Compound, Method, Ec − EF at the interface [eV]
Os(0001) on Y2SiO5(−111) (X2 oxyorthosilicate structure), ML-r2SCAN+rVV10 with HSE06 band edges, 3.27
Ir(001)/monoclinic tungsten trioxide-structured WO3(010), ML-r2SCAN+rVV10 with HSE06 band edges, 0.05
Pt(001)/fluorite-structured PbF2(110), ML-r2SCAN+rVV10 with HSE06 band edges, 3.22
Au(111)/β-NaFeO2-structured MgSiN2(100), ML-r2SCAN+rVV10 with HSE06 band edges, 3.67
Sb(0001)/olivine-structured BeAl2O4(101), ML-r2SCAN+rVV10 with HSE06 band edges, 5.20
Rh(001) on Ca-ended CaTiO3(010) (orthorhombic perovskite structure), ML-r2SCAN+rVV10 with HSE06 band edges, 1.25
Pd(111)/B-type pentoxide-structured Ta2O5(100), ML-r2SCAN+rVV10 with HSE06 band edges, 1.12
Cu(111)/fluorite-structured BaF2(110), ML-r2SCAN+rVV10 with HSE06 band edges, 4.08
Cr(110)/valentinite-structured Sb2O3(100), ML-r2SCAN+rVV10 with HSE06 band edges, 1.03
Pt3Sn(111) on ZrO2(111) (baddeleyite structure), ML-r2SCAN+rVV10 with HSE06 band edges, 1.85
Ru(0001) on YF3(010) (β-YF3 structure), ML-r2SCAN+rVV10 with HSE06 band edges, 3.81
In(101)/antifluorite-structured Na2O(111), ML-r2SCAN+rVV10 with HSE06 band edges, 1.45
Cr(110)/fluorite-structured CaF2(111), ML-r2SCAN+rVV10 with HSE06 band edges, 3.03
Zr(0001)/B-type pentoxide-structured Ta2O5(110), ML-r2SCAN+rVV10 with HSE06 band edges, 0.63
Cr(110)/matlockite-structured BiOCl(001), ML-r2SCAN+rVV10 with HSE06 band edges, -0.05
Fe(110)/matlockite-structured LaOBr(001), ML-r2SCAN+rVV10 with HSE06 band edges, 1.29
Sn(100) on WO3(001) (monoclinic tungsten trioxide structure), ML-r2SCAN+rVV10 with HSE06 band edges, 0.21
Tl(0001)/wurtzite-structured GaN(10−10), ML-r2SCAN+rVV10 with HSE06 band edges, 1.26
Cd(0001) on LaOCl(001) (matlockite structure), ML-r2SCAN+rVV10 with HSE06 band edges, 1.41
CuZn(110)/Sr-terminated orthorhombic perovskite-structured SrHfO3(101), ML-r2SCAN+rVV10 with HSE06 band edges, 2.57
Pt3Sn(111)/rock salt-structured KBr(001), ML-r2SCAN+rVV10 with HSE06 band edges, 3.01
AgMg(110) on ZnO(11−20) (wurtzite structure), ML-r2SCAN+rVV10 with HSE06 band edges, -0.05
Os(0001)/wurtzite-structured GaN(10−10), ML-r2SCAN+rVV10 with HSE06 band edges, 1.50
Cu(111)/Ca-terminated orthorhombic perovskite-structured CaSnO3(010), ML-r2SCAN+rVV10 with HSE06 band edges, 0.78